Estimated by a model fitted to DFT

Q: What does ML-HSE06 give for one As atom in place of a host Hf atom and Br occupying one O site on neighbouring sites in monoclinic HfO2 (space group P21/c)?
A: The binding energy of the +2 complex is 0.82 eV.

Q: What does ML-HSE06 give for interstitial Cl next to interstitial Cl in cubic ZnS?
A: The binding energy of the neutral pair is 1.27 eV.

Q: What does ML-predicted HSE06 give for migration of interstitial C in In2O3 (space group Ia-3) (bixbyite, charge +4)?
A: The migration energy is 1.81 eV.

Q: What does ML-predicted HSE06 give for the Si-on-W substitution paired with the C_S substitutional defect at nearest-neighbour distance in bulk 2H-WS2?
A: The neutral binding energy is 0.51 eV.

Task: estimate the ML-estimated HSE06 result for Te on the Ge site beside substitutional Be on the Ge sublattice in diamond-cubic Ge (space group Fd-3m).
Answer: complex binding energy with E_F at mid-gap 1.35 eV

Task: estimate the ML-estimated HSE06 result for the nearest-neighbour pair of P at a site normally held by La and the F-on-O substitution in rhombohedral LaAlO3 (space group R-3c) (remark: shallow levels aren't counted).
Answer: E(-2/-3) − E_VBM 5.23 eV

Q: What does ML-estimated HSE06 give for S at a site normally held by Si immediately neighbouring an interstitial Ni atom in diamond cubic Si (remark: shallow levels aren't counted)?
A: The transition level above valence band (+2/+1) is 0.39 eV.

Q: What does ML-HSE06 give for the Na_Si-Si_i pair in beta-Si3N4?
A: The binding energy with the Fermi level at the valence band's top is 3.19 eV.

Task: estimate the ML-estimated HSE06 result for Hf on B's site next to N on B's site in h-BN (space group P63/mmc).
Answer: reaction energy gain for Hf_B(-1) + N_B(-1) → Hf_B–N_B(-2) 2.19 eV

Q: What does ML-estimated HSE06 give for Ti on Si's site next to interstitial C in sinoite (Si2N2O)?
A: The neutral binding energy is 0.76 eV.

Q: What does estimated HSE06 give for Te on O's site next to interstitial H in ZrSiO4 (space group I41/amd)?
A: The Fermi-level-dependent binding energy at the valence band's top is -0.79 eV.

Task: estimate the ML-predicted HSE06 result for the Sn_Ga substitutional defect and an extra O atom between lattice sites on neighbouring sites in zinc-blende GaAs.
Answer: energy released by the reaction Sn_Ga(+1) + O_i(0) → Sn_Ga–O_i(+1) 0 eV